largely disordered Ti3Cu gate on amorphous HfO2 by ML-DFT (r2SCAN) (remark: a learned potential made the glass) -> work per unit area to separate the interface without relaxation 4.13 J/m2
BaGa gate on amorphous HfO2, with 4.5 O/nm² at the interface by ML-DFT (r2SCAN) (remark: a learned potential made the glass) -> work per unit area to separate the interface without relaxation 2.64 J/m2
crystalline AuMo gate on amorphous HfSiO4, with 7 O/nm² at the interface by ML-DFT (r2SCAN) (remark: a learned potential made the glass) -> work per unit area to separate the interface without relaxation 1.56 J/m2
Os3Sr gate on amorphous HfO2, with 4.5 O/nm² at the interface by ML-DFT (r2SCAN) (remark: a learned potential made the glass) -> work per unit area to separate the interface without relaxation 2.59 J/m2
Nb3V gate on amorphous Al2O3, with 2 O/nm² at the interface by ML-DFT (r2SCAN) (remark: a learned potential made the glass) -> work per unit area to separate the interface without relaxation 2.62 J/m2
Sc3Ti on amorphous HfO2 with 2 O/nm² between them by ML-DFT (r2SCAN) (remark: a learned potential made the glass) -> work per unit area to separate the interface without relaxation 4.31 J/m2
MoTl gate on amorphous Al2O3 by ML-DFT (r2SCAN) (remark: a learned potential made the glass) -> work per unit area to separate the interface without relaxation 0.43 J/m2
Co3Ba gate on amorphous ZrO2, with 2 O/nm² at the interface by ML-DFT (r2SCAN) (remark: a learned potential made the glass) -> work per unit area to separate the interface without relaxation 2.32 J/m2
largely disordered RuZr gate on amorphous HfO2, with 7 O/nm² at the interface by ML-DFT (r2SCAN) (remark: a learned potential made the glass) -> work per unit area to separate the interface without relaxation 3.70 J/m2
crystalline Zr3Pt on amorphous ZrO2 with 2 O/nm² between them by ML-DFT (r2SCAN) (remark: a learned potential made the glass) -> work per unit area to separate the interface without relaxation 4.33 J/m2
Mg on amorphous Al2O3 with 4.5 O/nm² between them by ML-DFT (r2SCAN) (remark: a learned potential made the glass) -> work per unit area to separate the interface without relaxation 2.73 J/m2
crystalline Hf3Mg gate on amorphous Al2O3, with 7 O/nm² at the interface by ML-DFT (r2SCAN) (remark: a learned potential made the glass) -> work per unit area to separate the interface without relaxation 2.45 J/m2
crystalline HfLu gate on amorphous Al2O3, with 4.5 O/nm² at the interface by ML-DFT (r2SCAN) (remark: a learned potential made the glass) -> work per unit area to separate the interface without relaxation 3.68 J/m2
Pt3Nb gate on amorphous ZrO2 by ML-DFT (r2SCAN) (remark: a learned potential made the glass) -> work per unit area to separate the interface without relaxation 2.22 J/m2
crystalline AgHf on amorphous ZrO2 by ML-DFT (r2SCAN) (remark: a learned potential made the glass) -> work per unit area to separate the interface without relaxation 3.42 J/m2
CoNb gate on amorphous HfO2 by ML-DFT (r2SCAN) (remark: a learned potential made the glass) -> work per unit area to separate the interface without relaxation 2.90 J/m2
crystalline TaTiN2 gate on amorphous ZrO2 by ML-DFT (r2SCAN) (remark: a learned potential made the glass) -> work per unit area to separate the interface without relaxation 2.33 J/m2
NbIr gate on amorphous HfO2 by ML-DFT (r2SCAN) (remark: a learned potential made the glass) -> work per unit area to separate the interface without relaxation 3.29 J/m2
TcZr on amorphous HfO2 with 7 O/nm² between them by ML-DFT (r2SCAN) (remark: a learned potential made the glass) -> work per unit area to separate the interface without relaxation 3.40 J/m2
crystalline Pd3Ru on amorphous Al2O3 with 7 O/nm² between them by ML-DFT (r2SCAN) (remark: a learned potential made the glass) -> work per unit area to separate the interface without relaxation 1.53 J/m2
Ir3Lu gate on amorphous HfO2 by ML-DFT (r2SCAN) (remark: a learned potential made the glass) -> work per unit area to separate the interface without relaxation 3.26 J/m2
AgSr gate on amorphous ZrO2 by ML-DFT (r2SCAN) (remark: a learned potential made the glass) -> work per unit area to separate the interface without relaxation 2.39 J/m2
largely disordered RuY gate on amorphous ZrO2, with 7 O/nm² at the interface by ML-DFT (r2SCAN) (remark: a learned potential made the glass) -> work per unit area to separate the interface without relaxation 4.00 J/m2
crystalline Os3Tc gate on amorphous HfSiO4, with 7 O/nm² at the interface by ML-DFT (r2SCAN) (remark: a learned potential made the glass) -> work per unit area to separate the interface without relaxation 0.82 J/m2